| Compound | Space group | Functional | ρλ [×10⁻¹⁶ Ω m²] |
|---|---|---|---|
| BaNiCu | P-6m2 | ML-r²SCAN | 19.4 |
| Mg₁₂Ti₃AlZn₉ | P6₃mc | ML-r²SCAN | 28.9 |